Estimates for ideal, clean interfaces

Compound	Method	Separation work [J m-2]
ditungsten carbide (010)/nickel antimonide (10$\bar{1}$0) junction	ML-r2SCAN+rVV10	2.5
P63/mmc SrIn2P2(0001) on P42/mmc PtS(101)	ML-r2SCAN+rVV10	1.9